formula; space group; system; functional; remark; result
orthorhombic Ag6Li5N3O2; P2_12_12_1; -; ML-r²SCAN+rVV10; -; electron effective mass 0.8 m_e
Pm-3m ZrIr3(110) on Fm-3m Cu(100), fit 3; -; -; ML-r²SCAN+rVV10; this method failed a lab check; work of separation 4.0 J/m²
hexagonal WB2 (0001) on a tetragonal Sr3Ti2O7 (001) substrate; -; -; ML-r²SCAN+rVV10 with HSE06 band edges; this method failed a lab check; electron barrier 0.0 eV
KTaO3 (110)/Os (0001) interface; -; -; ML-r²SCAN+rVV10 with HSE06 band edges; -; electron barrier 0.0 eV
orthorhombic In3TaO7; C222_1; -; ML-DD-RSH-CAM with spin-orbit coupling; -; predicted band gap 4.3 eV
C12H11ClN4O2; P-1; -; ML-r²SCAN+rVV10; -; electron effective mass 7 m_e
Ba3Zn4Si6Ru3O22; Pccm; N on O's site, in the growth that favours it most; ML-r²SCAN with HSE06 band edges; further charges may be stable; formation energy with Fermi level in mid gap 1.9 eV
junction between SrHf0.5Ti0.5O3 and Ba0.5Pb0.5HfO3, strained to LaYO3 (001); -; -; an ML model of a dielectric-dependent hybrid + spin-orbit coupling; this method failed a lab check; electron barrier from the first layer into the second 0.4 eV
tetragonal La2Pd2O5 (100) covered by NaCl-type LiI (100); -; -; ML-r²SCAN+rVV10 with HSE06 band edges; -; valence offset (film less substrate) 0.3 eV
monoclinic ordered KTe0.5Se1.5; P2_1/c; -; ML-r²SCAN and r²SCAN+rVV10; -; electronic permittivity 4.5
4H-SiC (000-1) with a Ta5As4 overlayer; -; -; ML-r2SCAN; -; interface energy 2.0 J/m²
orthorhombic Mg2Pt3Al9; Ibam; -; ML-r2SCAN; -; predicted band gap 0.0 eV
hexagonal Te2Be2I (0001); P6_3/mmc; -; ML-r2SCAN; -; work function 5.3 eV
rhombohedral InTlP2; R3m; S_P defect; ML-HSE06; further charges may be stable; transition level above valence band (0/-1) 0.9 eV
orthorhombic Y3Pd3InAl2; Amm2; -; ML-r2SCAN; -; predicted band gap 0.0 eV
Ca4FeSn; C2/c; -; ML-r2SCAN; -; plasma frequency 1.7 eV
trigonal CsGaMnH; P3m1; -; ML-r²SCAN+rVV10; -; hole mass 0.9 m_e
orthorhombic AgPdAuSiSe4; Iba2; Ba_Au defect, growth conditions most conducive to defect formation; ML-r²SCAN with HSE06 band edges; further charges may be stable; formation energy with Fermi level in mid gap 1.8 eV
triclinic Ti6Cr4S9O9 (011); P1; from the bulk band edges; ML-r²SCAN+U; -; ionization potential 6.0 eV
monoclinic CuMgSb2O7; P2_1/c; -; ML-r²SCAN+U; -; formation energy -1.7 eV/atom
film of trigonal PtSe2 (0001) on rhombohedral SnSb2Te4 (0001); -; -; ML-r²SCAN+rVV10; this method failed a lab check; work of separation 0.3 J/m²
film of monoclinic XeF4 (100) on SiO2 (100) (I-42d); -; -; ML-r²SCAN+rVV10; this method failed a lab check; work of separation 2.0 J/m²
film of rhombohedral NaErS2 (0001) on scheelite-type CaWO4 (101); -; -; ML-r²SCAN+rVV10; this method failed a lab check; work of separation 0.9 J/m²
GaP (100) with a BeAu overlayer; -; -; ML-r²SCAN with HSE06 band edges; this method failed a lab check; electron barrier 1.3 eV